compound; symmetry; theory; electron effective mass [m_0]
C18H24N6CoS4; C2, no. 5; ML-r²SCAN+rVV10; 22.7
Li10BrClO2F4; P2_1/c, no. 14; ML-r²SCAN+rVV10; 0.59
NaBaTiNbO6; R3m, no. 160; ML-r²SCAN+rVV10; 0.93
Ho3LiSiS7; P63; ML-r2SCAN; 0.88